This document contains no calculations or measurements, only machine-learned estimates of what each named method would give. Some random noise has been added.

The surrogate r2SCAN best-site segregation energy (interface minus semiconductor interior) for LaSi on Ge(001) with an extra oxygen atom between lattice sites at the interface (remark: an idealized interface) is -3.6 eV.
Applied to nickel at an interstitial site placed at the Nb3Ge-on-Si(001) interface (remark: an idealized interface), surrogate r2SCAN gives the interface segregation energy (lowest-energy interface site minus semiconductor bulk site) as -1.89 eV.
Using surrogate r2SCAN, we find that the bulk-to-interface segregation energy for a substitutional sulfur atom sitting between the Hf3Si2 film and the Si(001) surface (remark: an idealized interface) is about -2.7 eV.
For one tantalum atom in an interstitial position sitting between the Al0.6Hf0.4O1.7 film and the SiGe(001) surface (remark: an idealized interface; a learned potential made the glass), the segregation energy (negative when the best interface site is more stable than a site inside the semiconductor) at the surrogate r2SCAN level of theory is -1.34 eV.
As for boron occupying one Si site at the interface that Si(001) forms with Sc2Pt (remark: an idealized interface), the interface segregation energy (lowest-energy interface site minus semiconductor bulk site) with surrogate r2SCAN comes out at -1.67 eV.
In surrogate r2SCAN, the dopant segregation energy associated with the RhSi/Si(001) interface with carbon on the Si sublattice (remark: an idealized interface) is about -1.0 eV.
Entry for the Sr (fcc)/Ge(111) heterointerface hosting the magnesium-on-Ge substitution (remark: an idealized interface): surrogate r2SCAN segregation energy per atom (most stable interface position minus a position inside the semiconductor) = -0.5 eV.
With surrogate r2SCAN, the segregation energy (negative when the best interface site is more stable than a site inside the semiconductor) for substitutional phosphorus on the Ge site located at the Ge(111)/Sr (fcc) boundary (remark: an idealized interface) is -1.50 eV.
The short answer is that the surrogate r2SCAN interfacial dopant segregation energy for one nitrogen atom in an interstitial position at the plane of contact between Lu and Si(111) (remark: an idealized interface) is -2.3 eV.
Surrogate r2SCAN | sulfur substituting for Si at the interface of Si(110) with an overlayer of Ru (remark: an idealized interface) | segregation energy (best interface site versus semiconductor bulk, negative values favour pile-up) | about -2.4 eV
